Estimates, from a fitted model

Columns: ML-estimated average atomic volume [Å³]; ML-estimated Young's modulus [GPa]; ML-estimated bulk modulus B [GPa]; ML-estimated characteristic Debye temperature [K]
monoclinic P<sub>8</sub>Cr<sub>10</sub>O<sub>3</sub> (space group P2<sub>1</sub>) | 12.6, 209, 120, 472
Bi1.8B0.2O3 | 15.4, 74, 69, 235
Co<sub>1.5</sub>Hg<sub>0.5</sub>H<sub>9</sub>C<sub>7</sub>NCl<sub>4</sub>O | 13.3, 14.5, 12, 215
CaNiPF | 15.0, 111, 90, 386
Sc<sub>1.92</sub>H<sub>5</sub>S<sub>2</sub>Fe<sub>0.08</sub>C<sub>8</sub>O<sub>6</sub> | 13.3, 28.1, 22, 307
Li3AuO2 | 11.4, 82, 63, 336
Rb<sub>2</sub>MnO<sub>2</sub> | 20, 40.6, 39, 229
NaSr2CrH8 | 12.1, 63, 36, 395